| formula | symmetry | method | longitudinal sound speed [km/s] |
|---|---|---|---|
| Ti2NbCr2B6 | Cmmm | ML-r²SCAN | 9.8 |
| Pd4DyBa6S | P6_3/mmc | ML-r²SCAN | 2.7 |
| Y5S7 | P-1 | ML-r2SCAN+rVV10 | 5.7 |
| CuTc12Cl25 | P-1 | ML-r2SCAN+rVV10 | 2.8 |
| Re2Al11Ti5Mg16 | Cm | ML-r²SCAN | 6.3 |
| CuGa5 | I4/mcm | ML-r²SCAN | 4.1 |
| Ca4CoRe2O12 | R-3m | ML-r2SCAN+U | 6.2 |
| Ga2Ge2O7 | P-31m | ML-r²SCAN | 7.1 |
| SrCIn5 | P4/mmm | ML-r²SCAN | 3.7 |
| Ta5AgC6 | C2/m | ML-r²SCAN | 6.3 |
| Cr2LaO5 | C2/c | ML-r²SCAN | 7.0 |
| Zn4Hg3Se7 | P6_3 | ML-r²SCAN | 3.5 |
| CrTi3Sc3Sb | P4mm | ML-r²SCAN | 5.4 |
| Ca2BaF6 | I4/mmm | ML-r²SCAN | 5.5 |
| Gd7MgAs2 | I4/mmm | ML-r²SCAN | 3.4 |
| Ca5Ge2N6 | C2/c | ML-r²SCAN | 6.4 |